Machine-learning estimates, not calculations

When the Pd(C)–Mo(Si) pair in 3C-SiC [F-43m] is calculated with ML-predicted hybrid DFT (HSE06), the pair binding energy (> 0 is attractive) for neutral pair from neutral constituents is 2.04 eV.
We ran ML-estimated hybrid DFT (HSE06) on Hf on Ga's site next to interstitial Cr in wurtzite GaN [P63mc] and found that its pair binding energy (> 0 is attractive) for Hf(Ga)¹⁺ + Cr(i)¹⁺ → (Hf(Ga)–Cr(i))²⁺ is -0.26 eV.
We ran ML-hybrid DFT (HSE06) on the V(F)–Cl(F) pair in calcium fluoride (CaF2) [Fm-3m] and found that its pair binding energy (> 0 is attractive) for Fermi energy at the conduction band edge is 0.4 eV.
When N on Se's site next to P on Se's site in 2H-WSe2 [P63/mmc] is calculated with ML-predicted hybrid DFT (HSE06), the pair binding energy (> 0 is attractive) for N(Se)⁰ + P(Se)⁰ → (N(Se)–P(Se))⁰ is 0.37 eV.